Estimates for ideal, clean interfaces

Q: What does estimated r2SCAN+rVV10 give for platinum(111) [Fm-3m] grown on pentatungsten trisilicide (100) [I4/mcm]?
A: The work of separation (WoS) is 4.29 J/m2.

Task: estimate the estimated r2SCAN+rVV10 result for BaCu<sub>4</sub>S<sub>3</sub>(010) [Cmcm] grown on AgScSe<sub>2</sub>(10-10) [P-3m1].
Answer: work of separation (WoS) 0.51 J/m2

Q: What does estimated r2SCAN+rVV10 give for Im-3m Li(100) on P63/mmc Tm(0001)?
A: The work of separation (WoS) is 1.46 J/m2.

Q: What does estimated r2SCAN+rVV10 give for ditantalum nitride (0001) [P-31m] grown on tungsten disulfide (0001) [P6<sub>3</sub>/mmc] (remark: this method failed a lab check: work of separation)?
A: The work of separation (WoS) is 2.21 J/m2.

Q: What does estimated r2SCAN+rVV10 give for copper(I) bromide (110) [F-43m] grown on cadmium sulfide (11-20) [P6<sub>3</sub>mc]?
A: The work of separation (WoS) is 0.34 J/m2.

Task: estimate the estimated r2SCAN+rVV10 result for hafnium oxide (110) [Fm-3m] grown on NiSi<sub>3</sub>P<sub>4</sub>(100) [I-42m].
Answer: work of separation (WoS) 0.64 J/m2

Q: What does estimated r2SCAN+rVV10 give for YMg(100) [Pm-3m] grown on Y<sub>4</sub>C<sub>5</sub>(010) [Pbam]?
A: The work of separation (WoS) is 2.97 J/m2.

Task: estimate the estimated r2SCAN+rVV10 result for KHoS<sub>2</sub>(10-14) [R-3m] grown on lead(II) oxide (100) [Pbcm].
Answer: work of separation (WoS) 0.42 J/m2

Task: estimate the estimated r2SCAN+rVV10 result for NbRh<sub>3</sub>(100) [Pm-3m] grown on zinc sulfide (110) [F-43m] (remark: this method failed a lab check: work of separation).
Answer: work of separation (WoS) 2.28 J/m2

Q: What does estimated r2SCAN+rVV10 give for hafnium disulfide (0001) [P-3m1] grown on praseodymium nitride (100) [Fm-3m]?
A: The work of separation (WoS) is 0.66 J/m2.

Q: What does estimated r2SCAN+rVV10 give for yttrium disilicate (110) [C2/m] grown on Ba<sub>2</sub>ZnO<sub>3</sub>(001) [C2/c]?
A: The work of separation (WoS) is 1.41 J/m2.

Task: estimate the estimated r2SCAN+rVV10 result for I-4 Zr3Te(101) on F-43m LiAlGe(110) (remark: this method failed a lab check: work of separation).
Answer: work of separation (WoS) 1.87 J/m2

Task: estimate the estimated r2SCAN+rVV10 result for NbRh<sub>3</sub>(110) [Pm-3m] grown on Ta<sub>4</sub>AlC<sub>3</sub>(0001) [P6<sub>3</sub>/mmc].
Answer: work of separation (WoS) 5.47 J/m2

Q: What does estimated r2SCAN+rVV10 give for zirconium(0001) [P6<sub>3</sub>/mmc] grown on zinc(0001) [P6<sub>3</sub>/mmc]?
A: The work of separation (WoS) is 2.83 J/m2.

Task: estimate the estimated r2SCAN+rVV10 result for Cmcm CaTi2O4(001) on Im-3m Fe(100).
Answer: work of separation (WoS) 2.51 J/m2

Q: What does estimated r2SCAN+rVV10 give for CuAu(110) [P4/mmm] grown on iron monoboride (001) [Pnma]?
A: The work of separation (WoS) is 2.89 J/m2.

Task: estimate the estimated r2SCAN+rVV10 result for VNi<sub>3</sub>(001) [I4/mmm] grown on lithium(111) [Im-3m].
Answer: work of separation (WoS) 2.48 J/m2

Q: What does estimated r2SCAN+rVV10 give for Pt<sub>2</sub>B(0001) [P6<sub>3</sub>/mmc] grown on AuZn(110) [Pm-3m]?
A: The work of separation (WoS) is 3.44 J/m2.

Q: What does estimated r2SCAN+rVV10 give for bismuth dioxide (100) [C2/c] grown on zirconium trisulfide (001) [P2<sub>1</sub>/m]?
A: The work of separation (WoS) is 0.21 J/m2.

Q: What does estimated r2SCAN+rVV10 give for calcium(111) [Fm-3m] grown on Gd<sub>2</sub>BiO<sub>2</sub>(101) [I4/mmm]?
A: The work of separation (WoS) is 1.81 J/m2.

Q: What does estimated r2SCAN+rVV10 give for lead(111)/Ti-terminated titanium diboride (0001) (aluminium diboride structure) (remark: this method has passed no lab check, and failed one on pairs that react)?
A: The interfacial cleavage energy is 2.92 J/m2.

Task: estimate the estimated r2SCAN+rVV10 result for thorium tetrachloride (101) [I4<sub>1</sub>/amd] grown on lithium orthoniobate (110) [I-43m].
Answer: work of separation (WoS) 0.85 J/m2

Q: What does estimated r2SCAN+rVV10 give for neodymium gallate (110) [Pnma] grown on Rb<sub>2</sub>PtC<sub>2</sub>(11-20) [P-3m1]?
A: The work of separation (WoS) is 1.31 J/m2.

Q: What does estimated r2SCAN+rVV10 give for Pm-3m Cu3Au(100) on Pm-3m SrHg(100)?
A: The work of separation (WoS) is 2.24 J/m2.

Q: What does estimated r2SCAN+rVV10 give for barium(110)/Si-terminated cobalt monosilicide (111) (FeSi structure) (remark: this method has passed no lab check, and failed one on pairs that react)?
A: The interfacial cleavage energy is 2.5 J/m2.

Q: What does estimated r2SCAN+rVV10 give for NbAu<sub>2</sub>(11-20) [P6/mmm] grown on nickel nitride (0001) [P6<sub>3</sub>22]?
A: The work of separation (WoS) is 4.2 J/m2.

Q: What does estimated r2SCAN+rVV10 give for CaGeN<sub>2</sub>(101) [I-42d] grown on MgO<sub>2</sub>H<sub>2</sub>(0001) [P-3m1]?
A: The work of separation (WoS) is 1.27 J/m2.

Task: estimate the estimated r2SCAN+rVV10 result for Y<sub>5</sub>Si<sub>3</sub>(0001) [P6<sub>3</sub>/mcm] grown on titanium digermanide (001) [Fddd].
Answer: work of separation (WoS) 2.28 J/m2

Q: What does estimated r2SCAN+rVV10 give for TaNi<sub>2</sub>(112) [I4/mmm] grown on InGaAs<sub>2</sub>(100) [P-4m2] [zincblende (110)] (remark: this method failed a lab check: work of separation)?
A: The work of separation (WoS) is 2.23 J/m2.

Q: What does estimated r2SCAN+rVV10 give for Ir(111) on OsO2(101) (rutile structure) (remark: this method has passed no lab check, and failed one on pairs that react)?
A: The interfacial cleavage energy is 2.53 J/m2.

Task: estimate the estimated r2SCAN+rVV10 result for aluminum antimonide (110) [F-43m] grown on rubidium trisulfide (100) [Cmc2<sub>1</sub>].
Answer: work of separation (WoS) 0.78 J/m2

Q: What does estimated r2SCAN+rVV10 give for I4/mmm NbGa3(001) on I4/mmm NbPd3(001)?
A: The work of separation (WoS) is 4.89 J/m2.